At the ML-r2SCAN with HSE06 band edges level, a N atom occupying an O lattice site in ordered inverse spinel O4TiZn2 (in the growth that favours it most) (remark: further charges may be stable) shows a ΔE_f(q = +1) with the Fermi energy at the VBM of 1.37 eV.

At the ML-r2SCAN with HSE06 band edges level, an I atom occupying an O lattice site in Cd2Na14O9 [P-3, trigonal] (in the growth that favours it most) (remark: further charges may be stable) shows a ΔE_f(q = +1) with the Fermi energy at the VBM of -0.61 eV.

According to ML-r2SCAN with HSE06 band edges, an O interstitial in CaO5Si2 [Pnma, orthorhombic] (in the growth that favours it most) (remark: further charges may be stable) has a ΔE_f(q = +1) with the Fermi energy at the VBM of 1.54 eV.

According to ML-r2SCAN with HSE06 band edges, a Cl atom occupying an O lattice site in Ca3O9PtTi2 [Imm2, orthorhombic] (in the growth that favours it most) (remark: further charges may be stable) has a ΔE_f(q = +1) with the Fermi energy at the VBM of 0.81 eV.

According to ML-r2SCAN+rVV10 with HSE06 band edges, Sn on In's site in CdInAsS [R3m] (in the growth that favours it most) (remark: further charges may be stable) has a ΔE_f(q = +1) with the Fermi energy at the VBM of -0.66 eV.

According to ML-r2SCAN with HSE06 band edges, an O interstitial in AcO3Sc [Pnma, orthorhombic] (in the growth that favours it most) (remark: further charges may be stable) has a ΔE_f(q = +1) with the Fermi energy at the VBM of 1.85 eV.

According to ML-r2SCAN with HSE06 band edges, the H interstitial in ClNdO [P4/nmm, tetragonal] (in the growth that favours it most) (remark: further charges may be stable) has a ΔE_f(q = +1) with the Fermi energy at the VBM of -1.63 eV.

At the ML-r2SCAN with HSE06 band edges level, F on O's site in MgZn3O4 [Pmn21] (in the growth that favours it most) (remark: further charges may be stable) shows a ΔE_f(q = +1) with the Fermi energy at the VBM of -1.89 eV.

According to ML-r2SCAN+rVV10 with HSE06 band edges, an In antisite on the Ca site in CaIn2Se4 [P4/nbm, tetragonal] (in the growth that favours it most) (remark: further charges may be stable) has a ΔE_f(q = +1) with the Fermi energy at the VBM of 0.04 eV.

According to ML-r2SCAN with HSE06 band edges, a Tm atom occupying a Sr lattice site in C2CaO6Sr [P2_1/m, monoclinic] (in the growth that favours it most) (remark: further charges may be stable) has a ΔE_f(q = +1) with the Fermi energy at the VBM of -2.23 eV.

At the ML-r2SCAN with HSE06 band edges level, a Zn atom occupying a Na lattice site in Br4MgNa2 [Cmmm, orthorhombic] (in the growth that favours it most) (remark: further charges may be stable) shows a ΔE_f(q = +1) with the Fermi energy at the VBM of -2.09 eV.

According to ML-r2SCAN+rVV10 with HSE06 band edges, the H interstitial in In2STe2 [I4_1md, tetragonal] (in the growth that favours it most) (remark: further charges may be stable) has a ΔE_f(q = +1) with the Fermi energy at the VBM of 0.39 eV.

At the ML-r2SCAN with HSE06 band edges level, a Cl atom occupying a S lattice site in BeCu2S3 [Imm2, orthorhombic] (in the growth that favours it most) (remark: further charges may be stable) shows a ΔE_f(q = +1) with the Fermi energy at the VBM of 0.11 eV.

According to ML-r2SCAN+rVV10 with HSE06 band edges, a C atom occupying a P lattice site in As3Cd2Ge2P [C2, monoclinic] (in the growth that favours it most) (remark: further charges may be stable) has a ΔE_f(q = +1) with the Fermi energy at the VBM of 3.55 eV.

According to ML-r2SCAN with HSE06 band edges, interstitial N in CaMg2N2 [P-3m1] (in the growth that favours it most) (remark: further charges may be stable) has a ΔE_f(q = +1) with the Fermi energy at the VBM of 1.82 eV.

According to ML-r2SCAN+rVV10 with HSE06 band edges, a Tl antisite on the Ba site in Ba4Se5Te2Tl2 [P4/mbm, tetragonal] (in the growth that favours it most) (remark: further charges may be stable) has a ΔE_f(q = +1) with the Fermi energy at the VBM of 0.31 eV.